# Machine-learning estimates (not calculations)

At the ML-r2SCAN+rVV10 with HSE06 band edges level, R-3c Ni3C(10-14) on R-3 MgPSe3(0001) (remark: this method failed a lab check) shows an n-type barrier height of 1.45 eV. At the ML-r²SCAN level, monoclinic Ni2Ba2Sb2O (C2/m) shows a formation enthalpy of -1.13 eV atom⁻¹. At the ML-r²SCAN level, the (101) surface plane of orthorhombic HfPt2Si (Pnma) shows a surface energy γ of 1.87 J/m^2. At the ML-r²SCAN level, a-Zn45Si20B35 (at.%) (remark: a learned potential made the glass) shows a density of 5.14 g/cm3. At the ML-r²SCAN level, tetragonal BiNbZr2 (P4/mmm) shows a formation enthalpy of -0.23 eV atom⁻¹. According to ML-r²SCAN, Ca4AuSb3 (P4mm) has a B0 of 42.1 GPa. According to ML-HSE06 with spin–orbit coupling, Si0.96875Ge0.03125/In0.375Al0.625As0.125P0.875 on Ge(110) (remark: this method failed a lab check) has a valence band discontinuity ΔEv (positive if higher in Si0.96875Ge0.03125) of 0.61 eV. According to ML-r²SCAN, monoclinic Ga3NiZn3 (C2/m) has a ħω_p of 6.25 eV. At the ML-HSE06 on a learned potential's paths level, S migration by the vacancy mechanism in BaLa2S4 (Pnma) (charge: -2, path: the easiest) shows a diffusion barrier of 0.88 eV. According to ML-r2SCAN+U+rVV10, monoclinic WTe6ICl6 (P21/c) has a G of 7.5 GPa. At the ML-r²SCAN level, monoclinic Sr6Ca3Si8P4Pd6Ru6 (Pm) shows a G of 47.4 GPa. According to ML-r²SCAN, YCu2 on a Ga2AsP(001) substrate has an interfacial energy σ of -0.98 J/m^2. At the ML-r²SCAN level, the (102) surface plane of triclinic InCsAs2S5 (P1) shows a surface energy γ of 0.23 J/m^2. According to ML-r2SCAN+rVV10, tetragonal Bi2Al4TaTe5 (P-42m) has a G of 14.7 GPa. At the ML-HSE level, Pt on O's site in Bi6MoO12 (R-3) (remark: further charges may be stable) shows a (0/+) CTL above the VBM of 1.86 eV. According to ML-r2SCAN+rVV10, bilayer NbTiSe4 (remark: this method failed a lab check) has a work of adhesion (Wad) of 0.355 J/m^2. According to ML-r²SCAN, the (111) surface plane of cubic Ba2SiPtO6 (Fm-3m) (from the bulk band edges) has a VBM depth below vacuum of 4.28 eV. According to ML-HSE, SnGeF6 (R-3) has a predicted Eg of 5.45 eV. According to ML-r²SCAN, cubic Pd20Sb3B6 (Fm-3m) has a ħω_p of 3.16 eV. According to ML-r²SCAN, monoclinic BeZn3Hg4Se8 (C2) has a directionally averaged lattice thermal conductivity κl at 300 K for a monoisotopic composition (Peierls–Boltzmann equation, r2SCAN) of 0.80 W/mK. At the ML-r²SCAN level, Hf2Ni on a Ga2AsP(110) substrate shows an interfacial energy σ of -0.08 J/m^2. According to ML-r2SCAN+rVV10, monoclinic LaO2Br (C2/m) has a predicted Eg of 2.78 eV. According to ML-r2SCAN+rVV10, Sc11V9Ni4 (Cmmm) has a B0 of 86 GPa. At the ML-r2SCAN+rVV10 level, SrBiBS4 (C2/m) (remark: without LO-TO splitting) shows a maximum zone-center phonon frequency (no LO-TO splitting) of 919 cm-1. According to ML-r²SCAN, the (001) surface of NiGa2Si (I-4m2) has a work function φ of 4.40 eV. According to ML-r2SCAN+rVV10 on a learned potential's paths, magnesium diffusion via vacancies in cubic ordered Mg0.75Cd0.25Se (P-43m) (ion charge: 2, path: the easiest) has a diffusion barrier of 0.83 eV. At the ML-r2SCAN+rVV10 on a learned potential's paths level, magnesium diffusion via vacancies in tetragonal Bi2InMg (P4/mmm) (path: the easiest) shows a diffusion barrier of 0.54 eV. At the ML-r²SCAN level, tetragonal ZrBaN2 (P4/nmm) shows a valence-band hole effective mass of 0.78 m₀. At the ML-HSE level, K3Sr2AmO6 (C2/m) shows a formation enthalpy of -2.26 eV atom⁻¹. According to ML-r²SCAN, amorphous Al44Sb28Sc28 oxide (remark: a learned potential made the glass) has a formation energy per atom of -2.85 eV atom⁻¹. According to ML-r²SCAN, the (101) surface plane of tetragonal zinc tantalate (P42/mnm) (from the bulk band edges) has a VBM depth below vacuum of 7.40 eV. At the ML-HSE06 with spin–orbit coupling level, In0.5625Al0.125Ga0.3125P/In0.125Ga0.875As0.75Sb0.25, strained to In0.0625Al0.9375P (001) (remark: this method failed a lab check) shows a valence band discontinuity ΔEv (positive if higher in In0.5625Al0.125Ga0.3125P) of -1.00 eV.